ML estimates for real and hypothetical materials:

We ran ML-DFT (r2SCAN) on NbOs on SiO2 (remark: a learned potential made the glass; this method failed a lab check) and found that its effective work function (EWF) is 4.03 eV.
We ran ML-r2SCAN+rVV10 on MgSnO (space group P3m1) and found that its bulk elastic modulus is 76 GPa.
When amorphous Sc89La11 oxynitride with 15% N is calculated with ML-r2SCAN+rVV10 (remark: a learned potential made the glass), the density ρ is 4.24 g cm⁻³.
When a neutral missing P atom in ordered InSb0.25P0.75 (space group P-43m) (under phosphorus-rich conditions) is calculated with ML-r2SCAN+rVV10, the E_form is 2.51 eV.